formula	space group	theory	imaginary part of the dielectric constant at a wavelength of 633 nm
Hf6Zn7Ga16 intermetallic	Fm-3m	ML-DFT-r2SCAN	32.4
strontium palladium germanide Sr2PdGe	Amm2	ML-DFT-r2SCAN	12.6
V6MnIr intermetallic	Amm2	ML-DFT-r2SCAN	30.8
La3In7Au2	R-3m	ML-DFT-r2SCAN	25.5
YIn3Zn8 intermetallic	P3m1	ML-DFT-r2SCAN	31.2
PdRhPb3 intermetallic	Pmmn	ML-r2SCAN+rVV10	20.4
AuS (gold monosulfide)	Cmcm	ML-DFT-r2SCAN	3.5
SrCuGa4 intermetallic	Cmcm	ML-DFT-r2SCAN	25.2
Ta3InN	Cmcm	ML-DFT-r2SCAN	23.0
LaGa5Ag6 intermetallic	P2/m	ML-DFT-r2SCAN	20.7
platinum gold phosphide Pt4Au5P	P-3m1	ML-DFT-r2SCAN	18.6
iron ruthenium rhodium silicide FeRuRhSi	F-43m	ML-DFT-r2SCAN	24.8